Approximate values: calculated results with some random noise added.

Within approximate HSE06 + SOC, the shift of the electron barrier for Sb for Si in the film (site 5, with 7 Ti and 1 Ge as neighbours) at a contact of amorphous Ti0.50(Si,Ge)0.50 on Si0.5Ge0.5, sample 21 comes to 0.09 eV.
Approximate PBE0 | the C_Al–Hf_Al pair in alpha-aluminum oxide (R-3c) (remark: C_Al–Hf_Al(-2) has rearranged away from the named sites; C_Al–Hf_Al(-3) has rearranged away from the named sites; the host may rearrange around C_Al–Hf_Al(-3)) | transition level above valence band (-2/-3) | about 6.5 eV
If you need the binding energy (positive if they attract) (Ta_Hf(-2) + Y_Hf(-1) → Ta_Hf–Y_Hf(-3)) for the Ta_Hf–Y_Hf pair in ferroelectric orthorhombic hafnia (remark: some electrons of Ta_Hf–Y_Hf(-3) may be the host's own), approximate DFT-HSE06 gives about 0.2 eV.
Modelling interstitial Sn diffusion in silicon nitride (P63/m, β-phase, net charge 0) with approximate DFT-HSE06, one finds that the migration barrier (along [0 0 1]) is about 0.1 eV.
Method: approximate r2SCAN with HSE06 band edges; property: hole barrier; structure: Nb on AlGaAs2(110) (remark: this method failed a lab check: a barrier's change between two contacts on one III–V crystal; this method failed a lab check: a barrier's change between two nitrides or other such compounds on Si or Ge); value: about 1.3 eV.
